Machine-learning estimates, not calculations

Calculations on Mo3Ge(100)/ZrH2(112) with estimated r²SCAN+rVV10 yield a work of separation of 3.83 J/m². With estimated r²SCAN+rVV10, we obtain for Pm-3m HfRu(110) on R-3m MgAl2Se4(0001) (remark: this method failed a lab check: work of separation) a work of separation of 0.82 J/m². With estimated r²SCAN+rVV10, we obtain for Ir3Si(101)/NiTiO3(10-11) (remark: this method failed a lab check: work of separation) a work of separation of 1.9 J/m². With estimated r²SCAN+rVV10, we obtain for LaPd3(111)/AlB2(10-12) a work of separation of 2.85 J/m². Calculations on CuAu(101) on VB(101) (CrB structure) with estimated r²SCAN+rVV10 (remark: this method has passed no lab check, and failed one on pairs that react) yield a work of separation of 3.13 J/m². With estimated r²SCAN+rVV10, we obtain for Ni3P(110)/Cu(100) a work of separation of 2.82 J/m². Calculations on IrO2(100)/GaBO3(10-11) with estimated r²SCAN+rVV10 (remark: this method failed a lab check: work of separation) yield a work of separation of 1.26 J/m². With estimated r²SCAN+rVV10, we obtain for NbAu2(10-11)/CdAs2O6(10-10) (remark: this method failed a lab check: work of separation) a work of separation of 2.69 J/m². With estimated r²SCAN+rVV10, we obtain for Na(110)/Sn(110) a work of separation of 1.03 J/m². Calculations on Ta4AlC3(0001)/Ti(10-11) with estimated r²SCAN+rVV10 yield a work of separation of 4.77 J/m². Calculations on Ibam SiS2(010) on Cmc21 BaZnF4(010) with estimated r²SCAN+rVV10 yield a work of separation of 0.2 J/m². With estimated r²SCAN+rVV10, we obtain for P63/mmc Sr(0001) on Fm-3m ZrO2(110) (remark: this method failed a lab check: work of separation) a work of separation of 1.36 J/m². With estimated r²SCAN+rVV10, we obtain for the Zr(0001)/GaN(11−20) interface (remark: this method failed its lab check) a work of separation of 3.18 J/m². With estimated r²SCAN+rVV10, we obtain for NbO(100)/PbS(111) (remark: this method failed a lab check: work of separation) a work of separation of 1.47 J/m². Calculations on ZnSiAs2(100)/SrMoO4(001) with estimated r²SCAN+rVV10 yield a work of separation of 0.33 J/m². With estimated r²SCAN+rVV10, we obtain for Y2C(10-14)/TiAl3(112) a work of separation of 2.16 J/m².